This document contains no calculations or measurements, only machine-learned estimates of what each named method would give. Some random noise has been added.

In the case of an interface between Mo2C (ζ-Fe2N type) and Si (110) containing B at a site normally held by Si (remark: an idealized interface), the interfacial segregation energy from ML-estimated r2SCAN is -0.9 eV.
Next is the Bi-S pair (Bi$_\text{O}$–S$_\text{O}$) in cubic Y$_2$O$_3$, where ML-estimated HSE06 puts the binding energy of the complex for neutral defects (> 0 is attractive) at about -0.08 eV.
The ML-estimated r2SCAN result for the relaxed work of separation (cost per unit area of detaching the film, with the impurity on the more favourable face) of a film of Ta (110) on rock salt-structured HfC (001) with 10.3 F atoms per square nanometre at the interface (remark: not checked against measurements) is 0.3 J m⁻².
Using ML-estimated r2SCAN, we find that the interface segregation energy (lowest-energy interface site minus semiconductor bulk site) for Na at an interstitial site located at the Ge (111)/Gd3Si5 boundary (remark: an idealized interface) is -0.2 eV.
In the ML-estimated HSE06 description of the complex formed when an extra Cl atom between lattice sites joins a single BiV defect in diamond cubic silicon (Fd3̄m, #227), the interstitial trapping energy (energy before capture minus energy after, neutral charge states throughout) is about 3.6 eV.
Here the interfacial dopant segregation energy for an extra Sc atom between lattice sites at the interface between YIn3 (relaxed from COD 1539399) and Si (110) (remark: an idealized interface) is given by ML-estimated r2SCAN as about -2.57 eV.
The predicted relaxed separation work for the interface between TiAl (101) and Al-terminated 211 MAX-structured Ti2AlN (0001) containing 12.1 atoms/nm² of Zr (remark: this method has passed no lab check, and failed one on pairs that react), using ML-estimated r²SCAN+rVV10, is 3.4 J m⁻².
System: an interface between PdSn and Si (111) containing P at a site normally held by Si (remark: an idealized interface); functional: ML-estimated r2SCAN; segregation energy (negative when the best interface site is more stable than a site inside the semiconductor): -0.5 eV.
Next is one Nb atom in an interstitial position at the interface that Si (111) forms with Au (remark: an idealized interface), where ML-estimated r2SCAN puts the segregation energy (dopant energy at the best interface site minus that inside the semiconductor) at -1.70 eV.
When In on Ga's site next to Mo on Ga's site in β-Ga2O3 (C2/m) is treated with ML-estimated HSE06, the association energy (neutral pair from neutral constituents, energy cost of separating the pair) is 0.32 eV.
In the ML-estimated HSE06 description of a Mn interstitial defect neighboring Br substituting for O (Mnᵢ–Br_O) in rutile germanium(IV) oxide, the pair binding energy (positive = bound) for neutral defects is about -0.5 eV.
Modelling the Pt (111)/andalusite-structured Al2SiO5 (101) stack with Al impurities at 5.3e14 cm⁻² between the layers (remark: this method failed a lab check: a work of adhesion's change between two substrates) with ML-estimated r²SCAN+rVV10, one finds that the interfacial work of separation is 1.7 J m⁻².
The ML-estimated HSE06 association energy (neutral defects, positive = bound) for the complex formed by an interstitial vanadium atom and interstitial B in hexagonal boron nitride is 3.25 eV.
ML-estimated HSE06 E_b (energy released on pairing) for neutral pair from neutral constituents for a complex of substitutional gallium on the germanium site and the carbon interstitial in zincblende Si0.5Ge0.5 (F-43m, atomically ordered alloy): 1.04 eV.
